Machine-learning estimates, not calculations

I-42m Cu2CdGeTe4(110) on R-3m KDyS2(10-14) by ML-estimated r2SCAN+rVV10 => work of separation 0.51 J/m²